ML estimates for real and hypothetical materials (not calculations).

Task: estimate the ML-r²SCAN, quasi-harmonic to first order result for PdPb (P63/mmc).
Answer: mean linear thermal expansion coefficient at room temperature from r2SCAN 14.6 10⁻⁶/K

Task: estimate the ML-r²SCAN on a learned potential's paths result for interstitial O (O_i) diffusion in NbVO5 (Cm, #8) (path: the easiest).
Answer: migration energy barrier 1.00 eV

Q: What does ML-DFT-r2SCAN give for V13Fe2 (P-1)?
A: The plasma frequency is 3.95 eV.

Task: estimate the ML-HSE06+SOC result for In0.1875Ga0.8125As0.25Sb0.75/AlSb on InP(001) (remark: this method failed a lab check).
Answer: conduction-band edge of the second layer above that of the first layer 0.27 eV

Task: estimate the ML-r²SCAN+U result for BiKMo2O8 (1 0 -2) (C2/c, #15) (from the bulk band edges).
Answer: valence band maximum below the vacuum level 7.26 eV

Task: estimate the ML-DFT-HSE06 result for a S_Sn center in ordered Sn0.9375Si0.0625S2 (R-3m, #166) (remark: further charges may be stable).
Answer: transition level ε(0/-) measured from the VBM 1.77 eV

Task: estimate the ML model of the study of a defect (r²SCAN, against HSE06's band edges) result for a P_S center in BaSrCaSnSb2S8 (R-3, #148) (remark: further charges may be stable).
Answer: defect formation energy E_f (E_F at midgap, most favorable chemical potentials) 2.12 eV

Task: estimate the ML-DFT-HSE06 result for Sr7Cu4Tc6O21 (P2_12_12, #18).
Answer: ΔH_f -1.98 eV atom⁻¹